Estimates for ideal, clean interfaces

With estimated r2SCAN+rVV10, we obtain for P63/mmc C(0001) on P-3m1 Mg3Sb2(10-11) (remark: this method failed a lab check: work of separation) a W_sep of 0.3 J/m^2.

Calculations on a film of ScGe(010) (Cmcm) on K2O(111) (Fm-3m) with estimated r2SCAN+rVV10 (remark: this method failed a lab check: work of separation) yield a W_sep of 0.64 J/m^2.